Task: estimate the ML-r2SCAN+rVV10 result for NbS2/ML WS2.
Answer: unrelaxed work of separation W_sep 0.32 J/m2

Task: estimate the ML-r2SCAN+rVV10 result for Cu (100)/ML SnSe.
Answer: unrelaxed work of separation W_sep 1.19 J/m2

Q: What does ML-r2SCAN+rVV10 give for Nb (110)/ML α-In2Se3 (tetrahedral In down)?
A: The unrelaxed work of separation W_sep is 5.50 J/m2.

Task: estimate the ML-r2SCAN+rVV10 result for Cr (110)/ML SnS.
Answer: unrelaxed work of separation W_sep 4.24 J/m2

Task: estimate the ML-r2SCAN+rVV10 result for RuAl (110)/ML SnO.
Answer: unrelaxed work of separation W_sep 2.01 J/m2

Q: What does ML-r2SCAN+rVV10 give for Ru (0001)/ML arsenene?
A: The unrelaxed work of separation W_sep is 2.04 J/m2.

Q: What does ML-r2SCAN+rVV10 give for VSe2/ML SnS2?
A: The unrelaxed work of separation W_sep is 0.24 J/m2.

Task: estimate the ML-r2SCAN+rVV10 result for monolayer MoTe2 on NiSi2(111).
Answer: unrelaxed work of separation W_sep 0.44 J/m2

Q: What does ML-r2SCAN+rVV10 give for NiSi2 (111)/ML ZrSe3?
A: The unrelaxed work of separation W_sep is 0.99 J/m2.

Q: What does ML-r2SCAN+rVV10 give for Cd (10-10)/ML PtTe2?
A: The unrelaxed work of separation W_sep is 0.52 J/m2.

Q: What does ML-r2SCAN+rVV10 give for Cu (110)/ML SnSe2?
A: The unrelaxed work of separation W_sep is 3.69 J/m2.

Task: estimate the ML-r2SCAN+rVV10 result for NbN (100)/ML WSi2N4.
Answer: unrelaxed work of separation W_sep 0.57 J/m2

Task: estimate the ML-r2SCAN+rVV10 result for monolayer WSi2N4 on Zn(10-10).
Answer: unrelaxed work of separation W_sep 0.35 J/m2

Q: What does ML-r2SCAN+rVV10 give for Ag (110)/ML Bi2Te3?
A: The unrelaxed work of separation W_sep is 0.84 J/m2.

Task: estimate the ML-r2SCAN+rVV10 result for Ga (010)/ML GaS.
Answer: unrelaxed work of separation W_sep 0.23 J/m2

Q: What does ML-r2SCAN+rVV10 give for Ca2N/ML SnO?
A: The unrelaxed work of separation W_sep is 1.30 J/m2.

Q: What does ML-r2SCAN+rVV10 give for Pt (110)/ML BiOCl?
A: The unrelaxed work of separation W_sep is 0.72 J/m2.

Q: What does ML-r2SCAN+rVV10 give for Pt (111)/ML PtTe2?
A: The unrelaxed work of separation W_sep is 1.79 J/m2.

Task: estimate the ML-r2SCAN+rVV10 result for monolayer Bi2Te3 on Zn(0001).
Answer: unrelaxed work of separation W_sep 0.45 J/m2

Q: What does ML-r2SCAN+rVV10 give for monolayer PdS2 on As(0001)?
A: The unrelaxed work of separation W_sep is 0.28 J/m2.

Q: What does ML-r2SCAN+rVV10 give for Au (111)/ML MoSSe (Se side down)?
A: The unrelaxed work of separation W_sep is 0.63 J/m2.

Task: estimate the ML-r2SCAN+rVV10 result for Rh (100)/ML WSSe (Se side down).
Answer: unrelaxed work of separation W_sep 1.38 J/m2

Q: What does ML-r2SCAN+rVV10 give for Zn (0001)/ML GaTe?
A: The unrelaxed work of separation W_sep is 0.35 J/m2.

Task: estimate the ML-r2SCAN+rVV10 result for Sb (0001)/ML ZrNCl.
Answer: unrelaxed work of separation W_sep 0.20 J/m2